Values estimated by a neural network for materials that may not exist:

NiPd6Cu (#123) was studied in ML-DFT-r2SCAN, where its ωp equals 5.5 eV.
Al0.75Ga0.25P/GaP, pseudomorphic on GaAs0.9375Sb0.0625(001) was studied in ML-HSE06 + spin-orbit coupling (remark: this method failed a lab check), where its conduction band offset (GaP relative to Al0.75Ga0.25P) equals 0.2 eV.